* Cd₂Ag₄ClO₇ (space group #141): ML-r²SCAN (remark: without LO-TO splitting) highest zone-center phonon 688 cm-1
* NaSi2As3 (space group Cc): ML-r²SCAN (remark: without LO-TO splitting) highest zone-center phonon 432 cm-1
* La₄Y₄Sc (space group #139): ML-r²SCAN (remark: without LO-TO splitting) highest zone-center phonon 156 cm-1
* Ca₄SnTe₅ (space group #139): ML-r²SCAN+rVV10 (remark: without LO-TO splitting) highest zone-center phonon 195 cm-1
* BeSe (space group F-43m): ML-r²SCAN (remark: without LO-TO splitting) highest zone-center phonon 518 cm-1
* Fe₂Te₃ (iron(III) telluride) (space group #12): ML-r²SCAN (remark: without LO-TO splitting) highest zone-center phonon 213 cm-1
* NiPb(BO₃)₂ (space group #148): ML-r²SCAN+U (remark: without LO-TO splitting) highest zone-center phonon 1237 cm-1
* Ca₂SnMoO₆ (space group #14): ML-r²SCAN (remark: without LO-TO splitting) highest zone-center phonon 739 cm-1
* Cs₂La₄Mg₂Te₈S (space group #156): ML-r²SCAN+rVV10 (remark: without LO-TO splitting) highest zone-center phonon 307 cm-1
* La₂Pb₂O₇ (space group #14): ML-r²SCAN (remark: without LO-TO splitting) highest zone-center phonon 634 cm-1
* YFeSc2O6 (space group C2): ML-r²SCAN+U (remark: without LO-TO splitting) highest zone-center phonon 643 cm-1
* RbGdHgS3 (space group Cmcm): ML-r²SCAN+rVV10 (remark: without LO-TO splitting) highest zone-center phonon 309 cm-1
* KLiTmF5 (space group P21/c): ML-r²SCAN (remark: without LO-TO splitting) highest zone-center phonon 553 cm-1
* Y₄Rh₇Ge₆ (space group #229): ML-r²SCAN (remark: without LO-TO splitting) highest zone-center phonon 239 cm-1
* Ni₂ZnGa (space group #4): ML-r²SCAN (remark: without LO-TO splitting) highest zone-center phonon 274 cm-1
* Zn₁₅Sn₃PbS₂₀ (space group #12): ML-r²SCAN+rVV10 (remark: without LO-TO splitting) highest zone-center phonon 363 cm-1
* Hg₂O(SO₄) (space group #12): ML-r²SCAN+U (remark: without LO-TO splitting) highest zone-center phonon 1174 cm-1
* LiPdGeO₄ (space group #74): ML-r²SCAN (remark: without LO-TO splitting) highest zone-center phonon 698 cm-1
* Sr5Al5GaAs10 (space group P-1): ML-r²SCAN+rVV10 (remark: without LO-TO splitting) highest zone-center phonon 376 cm-1
* Th₃Te (space group #82): ML-r²SCAN (remark: without LO-TO splitting) highest zone-center phonon 132 cm-1
* MgAl₂SiO₆ (space group #63): ML-r²SCANh (remark: without LO-TO splitting) highest zone-center phonon 1062 cm-1
* Ba₉Sr₃Ca₆Cu₄Se₂₀ (space group #12): ML-r²SCAN+rVV10 (remark: without LO-TO splitting) highest zone-center phonon 224 cm-1
* BaMnF₄ (barium manganese fluoride) (space group #140): ML-r²SCAN (remark: without LO-TO splitting) highest zone-center phonon 438 cm-1
* Nb2AlBiO8 (space group P-4): ML-r²SCAN (remark: without LO-TO splitting) highest zone-center phonon 865 cm-1
* Cs2BaCaH6 (space group P1): ML-r²SCAN (remark: without LO-TO splitting) highest zone-center phonon 1138 cm-1
* GaTiSbSe6 (space group P-4m2): ML-r²SCAN (remark: without LO-TO splitting) highest zone-center phonon 299 cm-1
* Mg₃Be₂Hg₃S₈ (space group #160): ML-r²SCANh (remark: without LO-TO splitting) highest zone-center phonon 521 cm-1
* CsPrS2 (space group R-3m): ML-r²SCAN+rVV10 (remark: without LO-TO splitting) highest zone-center phonon 260 cm-1
* tetragonal cesium perrhenate (space group #88): ML-r²SCAN (remark: without LO-TO splitting) highest zone-center phonon 998 cm-1
* CoIn (space group #194): ML-r²SCAN (remark: without LO-TO splitting) highest zone-center phonon 229 cm-1
* Sr₉Ca₁₇ZnO₂₇ (space group #160): ML-r²SCAN (remark: without LO-TO splitting) highest zone-center phonon 532 cm-1
* CaNiIn₄ (space group #63): ML-r²SCAN (remark: without LO-TO splitting) highest zone-center phonon 219 cm-1